Values estimated by a neural network for real and hypothetical materials (not first-principles results).

AgO (silver monoxide) (I4₁/a, No. 88) / ML-r2SCAN / hole mass (in the ab plane): 1.74 m_e
AcMg₂O₆Sb (R3̄, No. 148) / ML-r2SCAN / hole mass (in the ab plane): 3.08 m_e
YCr(AlO3)2 (R-3) / ML-r2SCAN+U / hole mass (in the ab plane): 5.5 m_e
Ag₄F₅K (I4/m, No. 87) / ML-r2SCAN / hole mass (in the ab plane): 5.3 m_e
Br₂F₂Fr₂Hg (I4/mmm, No. 139) / ML-r2SCAN+rVV10 / hole mass (in the ab plane): 1.80 m_e
In₂K₃Nb₃O₁₂ (P31m, No. 157) / ML-r2SCAN / hole mass (in the ab plane): 4.4 m_e
BBr₂CsF₄Pb (P4̄m2, No. 115) / ML-r2SCAN / hole mass (in the ab plane): 0.81 m_e
SnZr2S6 (P42/ncm) / ML-r2SCAN+rVV10 / hole mass (in the ab plane): 1.12 m_e
Sc3Mg2O5As (P4/mmm) / ML-r2SCAN / hole mass (in the ab plane): 0.36 m_e
MnAlWO6 (P42nm) / ML-r2SCAN / hole mass (in the ab plane): 3.9 m_e
NaTlGa2Cl8 (R-3) / ML-r2SCAN+rVV10 / hole mass (in the ab plane): 7.3 m_e
Ag2ZnTiSe4 (I-4) / ML-r2SCAN / hole mass (in the ab plane): 1.35 m_e
B₂BaSe₄ (R3̄c, No. 167) / ML-r2SCAN+rVV10 / hole mass (in the ab plane): 1.46 m_e
CaCu₂GeSe₄ (I4̄2m, No. 121) / ML-r2SCAN / hole mass (in the ab plane): 0.84 m_e
B₃NO₉Si₃ (R32, No. 155) / ML-r2SCAN / hole mass (in the ab plane): 15.6 m_e
CsN₃Zn₄ (P4/mmm, No. 123) / ML-r2SCAN / hole mass (in the ab plane): 0.78 m_e